ML estimates (not first-principles results).

Compound	Symmetry	Method	Remark	Result
intermetallic Sr₈RhAu₂	P6/mmm, hexagonal	ML-r2SCAN	-	ħω_p 2.1 eV
Hf3Ti9Si4Ge12	P4/mnc	ML-r2SCAN	-	bulk modulus K 138 GPa
silver iron chromium oxide (AgFeCr₄O₈)	F-43m, cubic	ML-r2SCAN	-	effective hole mass 6 mₑ
BiFe₁₂Ge₃	Pm-3m, cubic	ML-r2SCAN	-	bulk modulus K 147 GPa
Ba₂Bi₂HfO₁₂Sb₂	Pc, monoclinic	ML-HSE06	-	estimated band-gap energy 3.6 eV
R3m BaTiO3(11-20) on F-43m InAs(110)	-	ML-r2SCAN+rVV10	this method failed a lab check	work of interfacial separation 0.8 J m⁻²
ZrSiTe contact to monolayer ZrSe₂	-	ML-r2SCAN+rVV10	-	ideal work of separation (unrelaxed) 0.3 J m⁻²
lithium niobium oxide (Li₃Nb₅O₈)	Pm, monoclinic	ML-r2SCAN+U	-	conduction-band effective mass 1.8 mₑ